Estimates, from a fitted model

# ML-estimated static dielectric constant; ML-estimated average atomic volume [Å³/atom]; ML-estimated melting point [K]; ML-estimated formation enthalpy [eV atom⁻¹]; ML-estimated thermal conductivity [W/(m K)]
Li2W2S7 is 9.9 21.6 865 -0.76 1.93
LuO3Yb is 19.9 13.30 2633 -3.84 4.17
CeMn2O8S2 is 9.8 12.99 1254 -2.22 2.20
BaLaBiO4 is 41.0 17.75 1597 -2.65 1.12
CsMg4O12P3 is 6.6 13.21 1536 -2.94 2.51
Cr4MgO8Zn (No. 8) is 9.4 10.32 2339 -2.45 7.3
BrLa2O6Rb is 13.4 16.89 1467 -2.29 1.16
ErHfNbO6 is 22.7 12.11 2224 -3.52 2.19
Ba3N2OZn is 42.8 22.2 1275 -1.23 1.22
O15P2Sr5V2 is 9.1 14.08 1576 -3.08 1.88
MoNa2O7Sn3 is 15.0 16.21 1049 -1.81 2.17
Se0.08S0.92 is 6.1 25.7 371 -0.02 1.58
O5PtSiSr is 10.3 12.81 1639 -2.33 3.88
Bi3Ir3LaO12 is 26.4 13.20 1514 -1.46 2.12
AgLiN2O6Se is 7.0 13.17 517 -0.56 0.78
BiCr0.84Mn0.16O3 is 47.8 12.19 1532 -1.81 1.75
AlBa2S4 is 13.0 26.8 1568 -2.04 1.00
F4MgRb2 is 6.5 16.46 1115 -3.40 2.01